Neural-network predictions for possibly hypothetical materials (not first-principles results)

At the ML-r2SCAN level, Zr2NiAl3 in P63/mmc shows a bare plasma frequency ω_pl of 2.9 eV.
At the ML-r2SCAN level, Sc2ZnGa2Ni2Pd in C2/m, #12 shows a bare plasma frequency ω_pl of 4.2 eV.
According to ML-r2SCAN, TiZrIr6 in P4/mmm, #123 has a bare plasma frequency ω_pl of 5.8 eV.
At the ML-r2SCAN level, IrAu3Zn4 in P4/mmm shows a bare plasma frequency ω_pl of 6.8 eV.
At the ML-r2SCAN level, ZrNi2Si2 in P4/nmm, #129 shows a bare plasma frequency ω_pl of 4.2 eV.
At the ML-r2SCAN level, Zr4AuInN2 in P-6m2 shows a bare plasma frequency ω_pl of 3.3 eV.
At the ML-r2SCAN level, ScAu2P2 in P4/nmm shows a bare plasma frequency ω_pl of 4.1 eV.
At the ML-r2SCAN level, SrRh2Ga3 in P-3m1 shows a bare plasma frequency ω_pl of 3.9 eV.
According to ML-r2SCAN, La8PZn2 in C2/m has a bare plasma frequency ω_pl of 2.1 eV.
According to ML-r2SCAN, Sr7Ga10 in R-3m, #166 has a bare plasma frequency ω_pl of 2.1 eV.
At the ML-r2SCAN, from the Fermi surface level, ZrNiGe in P-62m, #189 shows an average Drude plasma frequency of 1.7 eV.
At the ML-r2SCAN+rVV10 level, SrAg6Te6Se in Immm, #71 shows a bare plasma frequency ω_pl of 3.0 eV.
At the ML-r2SCAN level, CaIrGeN in P4/nmm shows a bare plasma frequency ω_pl of 2.3 eV.
According to ML-r2SCAN, VSi6Au2 in C2/m has a bare plasma frequency ω_pl of 2.6 eV.
At the ML-r2SCAN level, Hf2Sc2InPt in Immm, #71 shows a bare plasma frequency ω_pl of 2.9 eV.
At the ML-r2SCAN+rVV10 level, La4Bi2AsO in Imma shows a bare plasma frequency ω_pl of 2.2 eV.
At the ML-r2SCAN level, ScPd3Zn2 in Cmmm, #65 shows a bare plasma frequency ω_pl of 4.7 eV.
At the ML-r2SCAN level, La2NiScSe5 in Cmc21 shows a bare plasma frequency ω_pl of 1.1 eV.
According to ML-r2SCAN, ZnIn6Ga in Amm2, #38 has a bare plasma frequency ω_pl of 8.7 eV.
According to ML-r2SCAN, Ni2PtS4 in Fd-3m, #227 has a bare plasma frequency ω_pl of 2.9 eV.
At the ML-r2SCAN level, ZrTiMoRh in P4mm, #99 shows a bare plasma frequency ω_pl of 4.7 eV.
At the ML-r2SCAN level, Cr2Fe8Si5B3 in P-42m, #111 shows a bare plasma frequency ω_pl of 1.9 eV.
At the ML-r2SCAN level, NbRu12In3 in P4/mmm, #123 shows a bare plasma frequency ω_pl of 3.9 eV.
At the ML-r2SCAN level, Y16Fe4Cu3Ni9Sn12 in P4/mmm, #123 shows a bare plasma frequency ω_pl of 1.8 eV.